Surrogate-model predictions

When a single Sc atom replacing Si immediately neighbouring N occupying one O site in α-quartz SiO2 is calculated with ML-HSE06 (remark: shallow levels aren't counted), the E(+1/0) − E_VBM is 1.73 eV.
We ran surrogate HSE06 on Fe on Sc's site next to Te on O's site in bixbyite Sc2O3 (remark: shallow levels aren't counted) and found that its +4/+2 ionization level above the VBM is 0.96 eV.
When a nearest-neighbor pair of a lithium atom at an interstitial site and tantalum substituting for hafnium in monoclinic HfO2 is calculated with ML-estimated HSE06 (remark: shallow levels aren't counted), the +1/0 level, VBM-referenced is 4.78 eV.
We ran estimated HSE06 on Cu substituting for B paired with the Ta_B substitutional defect at nearest-neighbour distance in c-BN (remark: shallow levels aren't counted) and found that its transition level above valence band (-1/-2) is 5.32 eV.